Rough figures, taken from calculations and perturbed at random

Calculations on the Hf_Si-Na_i complex in α-quartz SiO2 with approximate HSE06 (remark: the host may rearrange around Hf_Si–Na_i(-1)) yield a ε(+1/-1) − E_V of 6.41 eV.
Calculations on a complex of Nb on the Hf site and Sc on the Hf site in monoclinic HfO2 [P21/c] with approximate HSE06 yield a ε(0/-1) − E_V of 4.12 eV.
With approximate HSE06, we obtain for arsenic at a germanium site next to bismuth on the germanium site in α-Ge a transition level above valence band (+2/0) of 0.21 eV.
With approximate HSE06, we obtain for a complex of the V_Be defect and the Be vacancy at nearest-neighbour separation in wurtzite BeO (remark: v_Be–v_Be can rearrange into a lower defect) a 0/-1 ionization level above the VBM of 1.48 eV.
Calculations on the Al-on-Sc substitution in the first coordination shell of Zr occupying one Sc site in bixbyite Sc2O3 with approximate HSE06 yield a thermodynamic charge transition level (0/-1) from the valence band of 5.06 eV.
Calculations on the 1NN complex of the Ge_Zr substitutional defect with Cl on the O sublattice in monoclinic ZrO2 with approximate HSE06 (remark: Cl_O–Ge_Zr(+5) may not be converged; the host may rearrange around Cl_O–Ge_Zr(+5)) yield an energy of the +5/+1 transition above the valence band top of 0.83 eV.
With approximate HSE06, we obtain for substitutional C on the O site paired with substitutional N on the O site at nearest-neighbour distance in corundum (Al2O3) a ε(-2/-3) above the valence band maximum of 5.67 eV.
With approximate HSE06, we obtain for Fe substituting for Ga in monoclinic Ga2O3 a position of the +1/0 level above the VBM of 0.66 eV.
Calculations on the B_Ga-Be_Ga pair in wurtzite GaN with approximate HSE06 yield a thermodynamic 0/-1 level above the valence band of 1.08 eV.
With approximate HSE06, we obtain for a single H interstitial as a nearest neighbour of a single O atom replacing P in zinc-blende InP (remark: O_P–H_i(0) has rearranged away from the named sites) an energy of the +2/0 transition above the valence band top of 0.57 eV.
Calculations on a zinc atom occupying a gallium site paired with a missing indium atom in crystalline InGaZnO4, with Ga and Zn ordered in rows with approximate HSE06 (remark: Zn_Ga–v_In(0) can rearrange into a lower defect; the host may rearrange around Zn_Ga–v_In(0); the host may rearrange around Zn_Ga–v_In(-1); Zn_Ga–v_In can rearrange into a lower defect) yield a transition level for 0/-1 relative to the VBM of 1.53 eV.
With approximate HSE06, we obtain for Nb on Ti's site next to a vacancy of Sr in antiferrodistortive SrTiO3 (remark: sensitive to the host's soft mode; the perfect host can distort, which the reference lacks; the host may rearrange around Nb_Ti–v_Sr(+2); a lower state of Nb_Ti–v_Sr(+2) may be missing) a ε(+2/-1) above the valence band maximum of 1.09 eV.
With approximate HSE06, we obtain for the B_C-Ge_C complex in diamond a location of ε(0/-1) above the valence band edge of 1.8 eV.
Calculations on a complex of Ca substituting for Al and a Ca atom occupying an Al site in wurtzite AlN with approximate HSE06 yield a E(0/-1) − E_VBM of 1.01 eV.
With approximate HSE06, we obtain for the Si_As-Zn_Ga complex in cubic GaAs a 0/-1 level, VBM-referenced of -0.06 eV.